# Values estimated by a neural network for possibly hypothetical materials (not first-principles results)

ML-r2SCAN+rVV10 with HSE06 band edges run on Fd-3m LaNi2(110) on Cmce P(010) (remark: this method failed a lab check) finished: n-type Schottky barrier = 0.24 eV
ML-r2SCAN+rVV10 run on TiAl(101) on quartz-type GeO₂(0001) (remark: this method failed a lab check) finished: work of interfacial separation per unit area = 1.81 J m⁻²
ML-r2SCAN+rVV10 with HSE06 band edges run on InF₃(0001) [R3̄c] covered by SrSn(010) [Cmcm] (remark: this method failed a lab check) finished: n-type Schottky barrier = 0.03 eV
ML-r2SCAN+rVV10 with HSE06 band edges run on Ir1 Se1 Si1 [#14], vanadium dopant on an Ir site (remark: further charges may be stable) finished: (0/+) defect level above the top of the valence band = 0.23 eV
ML-DFT-r2SCAN run on Cu4 Ho2 Sn3 Ti1 [#31] finished: enthalpy of formation = -0.44 eV/atom
ML-DFT-r2SCAN run on Cu1 La1 Pt1 [#193] finished: compression modulus = 98 GPa
ML-DFT-HSE06 run on Ge1 In4 Li4 Rb12 Te12 [#197] finished: enthalpy of formation = -0.97 eV/atom
ML-DFT-r2SCAN run on Ac1 Co6 Mn1 Pd5 Sn3 [#216] finished: bare plasma frequency ωpl = 3.60 eV
an ML model of the study of a defect (r2SCAN, against HSE06's band edges) run on Ge3 O8 Sn1 [#71], F dopant on an O site (remark: further charges may be stable) finished: ΔEf of the defect at midgap under optimal growth conditions for its formation = -0.74 eV
ML-r2SCAN with HSE06 band edges run on HfRh₃ deposited on AlGaN₂(0001̄) (remark: this method failed a lab check) finished: n-type Schottky barrier = 2.02 eV
ML-r2SCAN+rVV10 run on monolayer MoTe2 on ZrSiS finished: energy per unit area to separate the interface into unrelaxed slabs = 0.32 J m⁻²
ML-DFT-r2SCAN run on amorphous Zn54Zr46 oxide (remark: a learned potential made the glass) finished: static dielectric constant ε0 = 19.3